Approximate values from a learned model (not simulated directly)

| formula | symmetry | case | theory | remark | result |
|---|---|---|---|---|---|
| Na15Li3SnGe8P22 | P-1, triclinic | - | ML-DFT-HSE06 | - | electronic permittivity 7.0 |
| CdIn4Sb6TeSe | P42/n | - | ML-r2SCAN+rVV10 | - | hole mass 0.6 m_e |
| single-layer Bi2Se3 contacted by ZrSiTe | - | - | ML-r2SCAN+rVV10 with HSE06 band edges | this method failed a lab check | electron barrier -0.4 eV |
| ZrNd2Os3Si9 | Fmm2, orthorhombic | - | ML-DFT-r2SCAN | - | bulk modulus 145 GPa |
| F-43m AlP(110) on P3121 Se(10-10) | - | - | ML-r2SCAN+rVV10 | this method failed a lab check | work of separation 0.6 J/m² |
| Ca3SiBr2 | Cmm2, orthorhombic | - | ML-vdW-DF3-opt2 | - | formation energy -1.3 eV per atom |
| TaMn9Zn3N4 | P1, triclinic | - | ML-DFT-r2SCAN | - | shear modulus 77 GPa |
| Y6PtBi2 | Immm, orthorhombic | (031) surface | ML-r2SCAN+rVV10 | - | surface energy 1.1 J/m² |